Surrogate-model predictions

compound & functional & remark & ideal work of separation [J/m2] \\
\hline
Cu3Au (111) on top of NaCl (110) & ML-r2SCAN+rVV10 & this method failed a lab check: a work of adhesion's change between two substrates & 0.57 \\
P-3m1 BaMg2Sb2(0001) on Pnna SnWO4(010) & ML-r2SCAN+rVV10 & - & 0.46 \\
P-43m Cu3NbSe4(110) on Pnnm InS(100) & ML-r2SCAN+rVV10 & - & 0.41 \\
Ag (100)/HoTl (111) interface & ML-r2SCAN+rVV10 & - & 1.87 \\
P63/mmc V2GaC(0001) on Fm-3m Au(110) & ML-r2SCAN+rVV10 & - & 3.64 \\
InS (010)/Cs2HgO2 (101) interface & ML-r2SCAN+rVV10 & - & 0.3 \\
I4/mmm Mn2Au(001) on P-3m1 Pr2O2Se(01-11) & ML-r2SCAN+rVV10 & this method failed a lab check: work of separation & 1.39 \\
Nb (111)/ZrS2 (0001) interface & ML-r2SCAN+rVV10 & this method failed a lab check: work of separation & 2.35 \\
Pm-3m ScPt3(111) on Fm-3m DyH2(111) & ML-r2SCAN+rVV10 & - & 2.89 \\
Pnma Cr3C(010) on P-6m2 TaN(11-20) & ML-r2SCAN+rVV10 & - & 4.96 \\
ZrSiSe (001)/MgPd (110) interface & ML-r2SCAN+rVV10 & - & 0.99 \\
NbO (100)/Ac (111) interface & ML-r2SCAN+rVV10 & - & 1.87 \\